Neural-network predictions:

Q: What does ML-r2SCAN+rVV10 give for glassy silicon titanium oxynitride (Si$_{0.63}$Ti$_{0.37}$O$_{1.53}$N$_{0.313}$) (remark: a learned potential made the glass)?
A: The gravimetric density is 2.89 g/cc.

Task: estimate the ML-DFT-r2SCAN result for non-crystalline Zr$_{0.49}$Ni$_{0.19}$W$_{0.17}$B$_{0.15}$ (remark: a learned potential made the glass).
Answer: gravimetric density 8.75 g/cc

Task: estimate the ML-r2SCAN+rVV10 result for glassy zirconium hafnium aluminum oxynitride (Zr$_{0.71}$Hf$_{0.16}$Al$_{0.13}$O$_{1.245}$N$_{0.46}$) (remark: a learned potential made the glass).
Answer: gravimetric density 6.05 g/cc

Q: What does ML-r2SCAN+rVV10 give for glassy Zn$_{0.59}$Bi$_{0.28}$Ge$_{0.13}$O$_x$ (remark: a learned potential made the glass)?
A: The gravimetric density is 6.61 g/cc.